Approximate values: calculated results with some random noise added.

We report the approximate hybrid DFT (HSE06) transition level below conduction band (0/-1) for Ga substituting for Hf (Ga_Hf) in monoclinic HZO (HfZrO₄) (Pc, long-range-ordered alloy) as about 4.6 eV.
Evaluating the binding energy (positive if they attract) (v_La(-1) + H_i(+1) → v_La–H_i(0)) for H at an interstitial site next to the La vacancy (Hᵢ–V_La) in hexagonal lanthana (P-3m1) (remark: the host may rearrange around v_La–H_i(0); the host may rearrange around v_La(-1)) with approximate PBE0 gives about 0.9 eV.
With exchange and correlation described by approximate hybrid DFT (HSE06), the metastable transition level below conduction band (+2/+1) for O substituting for P next to O substituting for P (O_P–O_P) in zinc-blende indium(III) phosphide is 0.4 eV.
Approximate DFT (r2SCAN) predicts the segregation energy (from the interior of In0.5Ga0.5As) for oxygen sitting on arsenic or phosphorus sites where the In₀.₅Ga₀.₅As layer meets the underlying InP(001) (impurity sheet density 0.72×10¹⁴ cm⁻²) to be about -0.21 eV.
Approximate r²SCAN with HSE06 band edges electron barrier for the InAlAs₂(110)–Ta₂AlC interface (remark: this method failed its lab check): about 0.22 eV.
For the In₀.₅Ga₀.₅As/InP(001) heterojunction with an interfacial Cu interstitial (impurity sheet density 1.43×10¹⁴ cm⁻²), the segregation energy (from the interior of In0.5Ga0.5As) expected from approximate DFT (r2SCAN) is 0.0 eV.
What does approximate hybrid DFT (HSE06) give for the binding energy (positive if they attract) (Fermi level at the host's own trapped hole's level) of the O vacancy next to Si substituting for Ga (V_O–Si_Ga) in beta-gallium(III) oxide (remark: Si_Ga–v_O(+3) has rearranged away from the named sites)? about -0.6 eV.
The entry for vacancy-mediated N diffusion on the Se sublattice in zinc-blende ZnSe (F-43m, +1 charge state) records the approximate DFT (r2SCAN) top of the highest hop in which the guest moves as about 1.9 eV.
With approximate hybrid DFT (HSE06), the metastable transition level below conduction band (-1/-2) for Al on Hf's site next to N on O's site in monoclinic HfO2 (P21/c) is 3.2 eV.
As for an interstitial Cu atom at the GaAs-on-Ge(001) interface (impurity sheet density 1.55×10¹⁴ cm⁻²) (remark: another sort of site lies lower), the segregation energy (from the interior of Ge) with approximate hybrid DFT (HSE06) comes out at -0.10 eV.
Applied to the ZnO(0001)–TaN interface (remark: this method failed its lab check), approximate r²SCAN with HSE06 band edges gives the hole barrier as 3.07 eV.
We consider Mg in place of Ga or In at the interface of In0.25Ga0.75N on GaN(0001) (2.85×10¹⁴ per cm²), for which the approximate hybrid DFT (HSE06) partition energy (inside In0.25Ga0.75N less inside GaN) is -0.07 eV.
Question: For La migration by the interstitial mechanism in Cu2O (Pn-3m, cuprite, charge +3) (remark: The lowest form's or the saddle's largest moves, in the smaller cell and then in HSE06, add up to over 0.8 Å, so HSE06's value is less sure), what is the migration barrier (in all three dimensions) in approximate DFT (r2SCAN)? Answer: 0.06 eV.
Within approximate DFT (r2SCAN), the segregation energy (from the interior of In0.5Al0.5P) for Sc replacing Al, Ga or In at the interface of In₀.₅Al₀.₅P grown on (001) In₀.₅Ga₀.₅P (impurity sheet density 1.55×10¹⁴ cm⁻²) comes to -0.02 eV.
As for the O vacancy next to F substituting for O (V_O–F_O) in orthorhombic disilicon dinitride oxide (Si₂N₂O) (Cmc2₁), the metastable transition level below conduction band (+3/+2) with approximate hybrid DFT (HSE06) comes out at 5.2 eV.
With the approximate hybrid DFT (HSE06) functional, the segregation energy (from the interior of In0.25Ga0.75As) for beryllium sitting on gallium or indium sites where the In₀.₂₅Ga₀.₇₅As layer meets the underlying GaAs(001) (impurity sheet density 1.56×10¹⁴ cm⁻²) works out to -0.01 eV.
Density functional theory with approximate DFT (r2SCAN) puts the migration barrier (along [0 0 1]) for Fe migration by the interstitial mechanism in Al2O3 (R-3c, corundum, charge +2) (remark: At the highest saddle the closed shell isn't the lowest electronic state; If the spin changes on the way, to 4 unpaired electrons, the barrier in r2SCAN could be as low as 3.06 eV; If the spin changes on the way, to 4 unpaired electrons, the barrier in HSE06 could be as low as 2.54 eV; If the spin changes on the way, to 2 unpaired electrons, the barrier in r2SCAN in the smaller cell could be as low as 3.61 eV) at about 4.64 eV.
